Estimated by a model fitted to DFT

With surrogate r2SCAN+rVV10, we obtain for Cu2CdGeTe4(001)/PbZrO3(001) a work of separation of 0.78 J/m2.
With surrogate r2SCAN+rVV10, we obtain for Al(001) on Ti2N(101) (anti-rutile structure) (remark: this method has passed no lab check, and failed one on pairs that react) a work of separation of 2.93 J/m2.
With surrogate r2SCAN+rVV10, we obtain for FeNi3(110)/hexagonal C(0001) a work of separation of 0.93 J/m2.
Calculations on P-31m Ta2N(10-10) on P41212 TeO2(100) with surrogate r2SCAN+rVV10 (remark: this method failed a lab check: work of separation) yield a work of separation of 3.75 J/m2.
With surrogate r2SCAN+rVV10, we obtain for Fm-3m Pt(111) on Fm-3m TaC(100) a work of separation of 3.3 J/m2.
Calculations on P6/mmm ZrB2(10-11) on I4/mmm Ca4As2O(001) with surrogate r2SCAN+rVV10 (remark: this method failed a lab check: work of separation) yield a work of separation of 1.81 J/m2.
With surrogate r2SCAN+rVV10, we obtain for Mo5Ge3(100)/Ni3Si(100) a work of separation of 3.8 J/m2.
Calculations on P42/mnm CrO2(110) on Cmcm Zr3AlN(021) with surrogate r2SCAN+rVV10 yield a work of separation of 4.51 J/m2.
With surrogate r2SCAN+rVV10, we obtain for Cr5B3(001)/LiPd(10-10) a work of separation of 3.88 J/m2.
Calculations on ScTe(10-10)/Mo(110) with surrogate r2SCAN+rVV10 yield a work of separation of 1.53 J/m2.
With surrogate r2SCAN+rVV10, we obtain for GaAs(110)/Li2Te(110) a work of separation of 0.38 J/m2.
With surrogate r2SCAN+rVV10, we obtain for PtIn2(110)/FeSi(110) (remark: this method failed a lab check: work of separation) a work of separation of 2.94 J/m2.
Calculations on Pm-3m K3AuO(110) on Fm-3m CaF2(110) with surrogate r2SCAN+rVV10 yield a work of separation of 0.43 J/m2.
Calculations on TaN(10-10) [P-62m]/Li3PO4(100) with surrogate r2SCAN+rVV10 (remark: this method failed a lab check: work of separation) yield a work of separation of 1.28 J/m2.
With surrogate r2SCAN+rVV10, we obtain for Y2C3(100)/Ba3In2O6(001) (remark: this method failed a lab check: work of separation) a work of separation of 1.27 J/m2.
With surrogate r2SCAN+rVV10, we obtain for Cu(110)/YI3(0001) (remark: this method failed a lab check: work of separation) a work of separation of 0.42 J/m2.
Calculations on FeAl3Si2(001)/TiGe2(010) with surrogate r2SCAN+rVV10 yield a work of separation of 2.34 J/m2.
With surrogate r2SCAN+rVV10, we obtain for rhombohedral GeTe(11-20)/KF(100) a work of separation of 0.21 J/m2.
Calculations on Nb5Se4(100)/GaF3(10-14) with surrogate r2SCAN+rVV10 (remark: this method failed a lab check: work of separation) yield a work of separation of 1.13 J/m2.
Calculations on orthorhombic BiVO4(010)/InGaN2(010) [wurtzite (10-10)] with surrogate r2SCAN+rVV10 yield a work of separation of 1.17 J/m2.
Calculations on Fm-3m Ir2P(100) on R-3 CaSnO3(0001) with surrogate r2SCAN+rVV10 (remark: this method failed a lab check: work of separation) yield a work of separation of 1.2 J/m2.
With surrogate r2SCAN+rVV10, we obtain for Nb3Ge(110)/PbTi3O7(100) (remark: this method failed a lab check: work of separation) a work of separation of 2.23 J/m2.
Calculations on tetragonal GeO2(101)/KN3(112) with surrogate r2SCAN+rVV10 yield a work of separation of 0.58 J/m2.
With surrogate r2SCAN+rVV10, we obtain for P-62m Yb3Si5(10-11) on F-43m ZnTe(110) (remark: this method failed a lab check: work of separation) a work of separation of 0.95 J/m2.